Task: estimate the ML-HSE06 result for a hafnium-on-silver antisite (Hf_Ag) in Ag2ZnHfSe4 in I-4, #82 (remark: further charges may be stable).
Answer: transition level ε(+/0) measured down from the CBM 0.32 eV

Q: What does ML-r2SCAN+rVV10 with HSE06 band edges give for an oxygen dopant on a chlorine site (O_Cl) in TaI2Cl2 in Immm, #71 (remark: further charges may be stable)?
A: The transition level ε(+/0) measured down from the CBM is 1.48 eV.